Surrogate-model predictions

At the ML-HSE06 level, a complex of Cl substituting for O and a Cu atom at an interstitial site in wurtzite ZnO (P63mc) shows a neutral binding energy of -0.44 eV.

At the estimated HSE06 level, a complex of a Sn_Ti substitution and interstitial Be in rutile TiO2 shows a fixed-charge binding energy (q = +2) of 0 eV.

At the estimated HSE06 level, Ge at a site normally held by Al and Si substituting for N on neighbouring sites in wurtzite AlN shows a binding energy of the -2 complex of 0.82 eV.

At the estimated HSE06 level, the first-neighbour pair formed by Re substituting for Al and substitutional Fe on the Al site in zinc-blende AlAs (F-43m) shows a neutral binding energy of 0.54 eV.